Surrogate-model predictions

| Compound | Symmetry | Case | Method | Result |
|---|---|---|---|---|
| diamond (C) | - | substitutional Ga on the C sublattice next to a C atom at an interstitial site | surrogate HSE06 | binding energy for Ga_C(-1) + C_i(-1) → Ga_C–C_i(-2) 1.45 eV |
| wurtzite GaN | - | nearest-neighbor pair of Ta at a Ga site and Be at a Ga site | surrogate HSE06 | binding energy (positive if they attract) (Fermi level at mid-gap) 1.09 eV |
| 4H-SiC | - | nearest-neighbour pair of B on the Si sublattice and S at a site normally held by Si | ML-HSE06 | neutral-state association energy 2.77 eV |
| o-HfO2 | Pca21 | Be on Hf's site next to interstitial Be | ML-estimated HSE06 | binding energy with the Fermi level at the conduction band's bottom 0.07 eV |
| β-Ga2O3 | - | V_Ga defect adjacent to one C atom in place of a host O atom | ML-predicted HSE06 | binding energy (positive if they attract) (C_O(+4) + v_Ga(+1) → C_O–v_Ga(+5)) 6.91 eV |
| wurtzite ZnO | P63mc | first-neighbour pair formed by the Li_i defect and one Cd atom in place of a host Zn atom | ML-HSE06 | binding energy in the neutral charge state 0.11 eV |
| Si-I | - | interstitial Fe next to interstitial Na | surrogate HSE06 | binding energy (positive if they attract) (Fe_i(+1) + Na_i(+1) → Fe_i–Na_i(+2)) -0.25 eV |
| zinc-blende GaAs | F-43m | Cu on Ga's site next to Y on Ga's site | ML-HSE06 | fixed-charge binding energy (q = -2) 0.08 eV |
| wurtzite AlN | - | Fe on Al's site next to interstitial Co | ML-predicted HSE06 | binding energy (positive if they attract) (Fe_Al(0) + Co_i(+1) → Fe_Al–Co_i(+1)) 0.47 eV |
| 2H-MoS2 | P63/mmc | complex of Ca at a site normally held by Mo and Ga substituting for S at nearest-neighbour separation | ML-HSE06 | binding energy (positive if they attract) (Fermi level at the conduction band's bottom) -0.6 eV |
| rock-salt MgO | - | Co_i defect directly beside substitutional Y on the Mg site | ML-HSE06 | binding energy for all-neutral constituents 1.32 eV |
| zinc-blende AlAs | - | B_Al-Te_As pair | ML-HSE06 | binding energy for B_Al(0) + Te_As(+1) → B_Al–Te_As(+1) 0.11 eV |
| HfZrO4 | Pc | Ca_Zr substitution next to iron substituting for hafnium, an ordered alloy | surrogate HSE06 | energy lowering upon pairing, Ca_Zr(0) + Fe_Hf(+1) → Ca_Zr–Fe_Hf(+1) 0.56 eV |
| quartz-type GeO2 | - | Be at a site normally held by Ge immediately neighbouring the S_O substitutional defect | ML-predicted HSE06 | binding energy in the neutral charge state 3.01 eV |
| zinc-blende GaP | - | nearest-neighbour configuration of the La_Ga substitutional defect and N occupying one P site | ML-predicted HSE06 | binding energy (positive if they attract) (Fermi level at the conduction band's bottom) 0.68 eV |
| zinc-blende ZnSe | F-43m | Ge on Zn's site next to a vacancy of Se | ML-predicted HSE06 | fixed-charge binding energy (q = +2) 0.92 eV |
| β-Si3N4 | - | Hf on the Si sublattice adjacent to a single Cr interstitial | estimated HSE06 | energy released by the reaction Hf_Si(0) + Cr_i(+2) → Hf_Si–Cr_i(+2) 0.5 eV |
| rutile SnO2 | P42/mnm | Si at a site normally held by O immediately neighbouring Fe substituting for Sn | ML-predicted HSE06 | stabilization energy of the pair in Fe_Sn(0) + Si_O(+2) → Fe_Sn–Si_O(+2) 1.36 eV |
| alpha-quartz SiO2 | - | interstitial H and Al substituting for Si side by side | estimated HSE06 | neutral-state association energy 5.93 eV |
| bulk hexagonal BN | - | one Ti atom in place of a host B atom with C on the N sublattice as its nearest neighbour | ML-HSE06 | binding energy (positive if they attract) (C_N(-1) + Ti_B(+1) → C_N–Ti_B(0)) 1.94 eV |
| alpha-Al2O3 | - | nearest-neighbor pair of F in place of one O atom and Be replacing an Al atom | ML-HSE06 | binding energy when E_F lies at the conduction band's bottom 0.14 eV |
| sinoite (Si2N2O) | - | nearest-neighbor pair of sulfur substituting for oxygen and lithium on the silicon site | estimated HSE06 | fixed-charge binding energy for Li_Si(+1) + S_O(+1) → Li_Si–S_O(+2) 5.56 eV |
| hafnon (HfSiO4) | - | P_Hf-Zr_Si complex | ML-predicted HSE06 | binding energy associated with P_Hf(-1) + Zr_Si(0) → P_Hf–Zr_Si(-1) 0.98 eV |
| InGaZnO4 | P2/m | nearest-neighbour configuration of Re on the Zn sublattice and one Mg atom in place of a host Ga atom, an ordered alloy | ML-estimated HSE06 | association energy for Mg_Ga(-1) + Re_Zn(+1) → Mg_Ga–Re_Zn(0) 0.45 eV |